Estimates for ideal, clean interfaces

| Compound | Functional | Remark | Work of separation (WoS) [J/m²] |
|---|---|---|---|
| tetragonal BaS3(101) grown on hexagonal PbI2(0001) [4H polytype] | ML-r2SCAN+rVV10 | - | 0.24 |
| tetragonal ZnSiAs2(100) grown on rhombohedral La4Ti3O12(10-14) | ML-r2SCAN+rVV10 | - | 1.22 |
| tetragonal Pr2O2Te(101) grown on zircon-type ZrSiO4(100) | ML-r2SCAN+rVV10 | - | 0.72 |
| hexagonal V2AlC(0001) grown on Mn5Si3-type Y5Si3(0001) | ML-r2SCAN+rVV10 | - | 3.54 |
| hexagonal MoN(11-20) grown on hexagonal Hf(0001) | ML-r2SCAN+rVV10 | - | 4.85 |
| wurtzite CuI(0001)B grown on rhombohedral Bi2Te3(0001) | ML-r2SCAN+rVV10 | - | 0.22 |
| trigonal CaMg2Bi2(0001) grown on orthorhombic perovskite GdGaO3(110) | ML-r2SCAN+rVV10 | - | 1.28 |
| cubic ScB12(100) grown on CsCl-type HoMg(110) | ML-r2SCAN+rVV10 | - | 3.5 |
| P42/mnm MnF2(100) on P-3m1 SrMg2Bi2(0001) | ML-r2SCAN+rVV10 | - | 0.83 |
| cubic K2SnCl6(110) grown on cubic Ge(111) | ML-r2SCAN+rVV10 | - | 0.39 |
| hexagonal CdS(0001)A grown on trigonal BaMg2P2(0001) | ML-r2SCAN+rVV10 | - | 1.18 |
| cubic Laves phase PrMg2(110) grown on cubic Mg3P2(110) | ML-r2SCAN+rVV10 | this method failed a lab check: work of separation | 1.72 |
| tetragonal TaO2(101) grown on tetragonal Nb5Ge3(101) | ML-r2SCAN+rVV10 | - | 2.76 |
| α-V3S(100) grown on cubic Laves phase ZrW2(110) | ML-r2SCAN+rVV10 | - | 4.58 |
| Fm-3m Fe3Si(110) on Fm-3m Al(110) | ML-r2SCAN+rVV10 | - | 3.14 |
| Fdd2 Y3Ge5(010) on I4/mmm HfH2(101) | ML-r2SCAN+rVV10 | - | 1.81 |